README: all listed values are machine-learned estimates of what the stated method would give and should not be cited as calculations or measurements. Some random noise has been added.

In the estimated hybrid DFT (HSE06) description of an As-for-Si substitution neighboring a S-for-O substitution (AsSi–SO) in ZrSiO4 (I4_1/amd, tetragonal), the binding energy (positive if they attract) (between neutral defects) is 0.0 eV.
In this work, the binding energy of the complex for neutral pair from neutral constituents (> 0 is attractive) for the Co-B pair (Co_C–B_C) in diamond (C) at the estimated hybrid DFT (HSE06) level is 2.3 eV.
The estimated hybrid DFT (HSE06) value of the binding energy (positive if they attract) (between neutral defects) for a tantalum–iron defect pair (Ta_Cu–Fe_i) in cuprous oxide (Pn-3m) is 2.4 eV.
According to estimated hybrid DFT (HSE06), the total complex binding energy (summed formation energies of the neutral constituents minus that of the neutral cluster) for the vacancy-dopant cluster Sb2Ga2V in diamond cubic silicon (Fd-3m) equals 6.17 eV.
Turning to the Mo (110)/B-terminated aluminium diboride-type TiB2 (0001) boundary decorated with 11.1 atoms of chlorine per square nanometre (remark: not checked against measurements), the estimated DFT (r2SCAN) film-substrate work of separation (including relaxation, with the impurity remaining on the surface where it is more stable) amounts to 0.4 J m⁻².
For the segregation energy per atom (most stable interface position minus a position inside the semiconductor) of tellurium on a host lattice site at the boundary between Si (111) and a film of YIn (remark: an idealized interface), estimated DFT (r2SCAN) yields -2.9 eV.
[estimated hybrid DFT (HSE06)] The binding energy E$_{b}$ (energy released on pairing) for neutral defects for $\mathrm{Si_{O}}$-$\mathrm{Cr_{i}}$ in tetragonal SnO is 1.5 eV.
The predicted work of adhesion (energy per area to part the interface into relaxed surfaces, leaving the impurity where the energy is lower) for the Ag (001)/Al-terminated 211 MAX-type Ti2AlN (0001) interface after the addition of 5.5e14 atoms/cm² of boron (remark: not checked against measurements), using estimated DFT (r2SCAN), is 1.1 J m⁻².
Density functional theory with estimated hybrid DFT (HSE06) puts the trapping energy (energy released when the neutral cluster binds one more neutral interstitial) for a monovacancy with two B substituted in its first shell in diamond-cubic Ge (Fd-3m) after capturing an extra tantalum atom between lattice sites at 5.14 eV.
We consider W in an interstitial position neighboring Ag in an interstitial position (Wᵢ–Agᵢ) in IGZO (P2/m, long-range-ordered alloy), for which the estimated hybrid DFT (HSE06) binding energy (positive if they attract) (between neutral defects) is about 0.4 eV.
Applied to CuAu (101) on B-terminated aluminium diboride-type NbB2 (0001) with fluorine at 9.0 atoms per nm² where the two meet (remark: not checked against measurements), estimated DFT (r2SCAN) gives the interfacial work of separation (both surfaces relaxed, impurity retained by the one that binds it more strongly) as 0.2 J m⁻².
Turning to Zn on Ca's site next to interstitial Ru in CaF2 (Fm-3m), the estimated hybrid DFT (HSE06) pair binding energy for neutral defects (energy released on pairing) amounts to about 2.26 eV.
Going by estimated DFT (r2SCAN), the solute segregation energy (energy with the dopant at its preferred interface site less that with it in the semiconductor) for an interface between Nb and SiGe (110) containing interstitial lithium (remark: an idealized interface) should be -1.0 eV.
If you need the segregation energy (best interface site versus semiconductor bulk, negative values favour pile-up) for the magnesium-on-Si substitution at the junction of Yb3Ge5 and Si (111) (remark: an idealized interface), estimated DFT (r2SCAN) gives -1.9 eV.
Estimated hybrid DFT (HSE06) predicts the binding energy E_b for neutral defects (positive if bound) for interstitial Ag next to interstitial Ta in HfZrO4 (Pc, an ordered alloy) to be 0.1 eV.
Evaluating the binding energy (cost of moving the two defects far apart, all species neutral) for the hydrogen adatom and one bismuth atom in place of a host S atom side by side in monolayer WS2 with estimated hybrid DFT (HSE06) gives 1.5 eV.
If estimated hybrid DFT (HSE06) is used for Mo(Zn)-W(Zn) in zinc selenide, the resulting pair binding energy (positive if bound) for neutral defects is 0.8 eV.
For a system consisting of V3Ge on Si (110) with an extra zirconium atom between lattice sites at the interface (remark: an idealized interface), the estimated DFT (r2SCAN) solute segregation energy (energy with the dopant at its preferred interface site less that with it in the semiconductor) is -2.63 eV.
